{"formula": "Hf18Mg3V3O50", "sg": "No. 1", "xc": "ML-r2SCAN+U", "G [GPa]": 80}